# Surrogate-model predictions for real and hypothetical materials

Calculations on Pd(111) in contact with Co-ended FeSi-type CoSi(111) with ML-r²SCAN+rVV10 (remark: this method failed a lab check) yield an interface separation energy of 3.85 J m⁻². With ML-r²SCAN+rVV10, we obtain for K(110) on HfO2(001) (baddeleyite structure) (remark: this method failed a lab check) an interface separation energy of 0.65 J m⁻².